ML HfSe2/Ti3C2Cl2 / ML-r2SCAN+rVV10 with HSE06 band edges (remark: this method failed a lab check) / n-type SBH: 0.23 eV
ML α-In2Se3 (octahedral In down)/Sb (0001) / ML-r2SCAN+rVV10 with HSE06 band edges (remark: this method failed a lab check) / n-type SBH: -0.39 eV
ML ZrSe2/VTe2 / ML-r2SCAN+rVV10 with HSE06 band edges (remark: this method failed a lab check) / n-type SBH: 0.24 eV
ML α-In2Se3 (tetrahedral In down)/Os (0001) / ML-r2SCAN+rVV10 with HSE06 band edges (remark: this method failed a lab check) / n-type SBH: 0.13 eV
ML PtS2/Sc (10-10) / ML-r2SCAN+rVV10 with HSE06 band edges (remark: this method failed a lab check) / n-type SBH: 1.87 eV
monolayer WSSe (S side down) on VN(100) / ML-r2SCAN+rVV10 with HSE06 band edges (remark: this method failed a lab check) / n-type SBH: 0.24 eV
ML GeSe/Ru (10-11) / ML-r2SCAN+rVV10 with HSE06 band edges (remark: this method failed a lab check) / n-type SBH: 0.75 eV
ML ZrSe2/TiTe2 / ML-r2SCAN+rVV10 with HSE06 band edges (remark: this method failed a lab check) / n-type SBH: 0.26 eV
ML Sb2Te3/HfN (100) / ML-r2SCAN+rVV10 with HSE06 band edges (remark: this method failed a lab check) / n-type SBH: -0.41 eV
ML Bi2Se3/Pd (100) / ML-r2SCAN+rVV10 with HSE06 band edges (remark: this method failed a lab check) / n-type SBH: -0.47 eV
monolayer MoSi2N4 on Ru(10-10) / ML-r2SCAN+rVV10 with HSE06 band edges (remark: this method failed a lab check) / n-type SBH: 0.13 eV
ML PtSe2/Zr (0001) / ML-r2SCAN+rVV10 with HSE06 band edges (remark: this method failed a lab check) / n-type SBH: 1.33 eV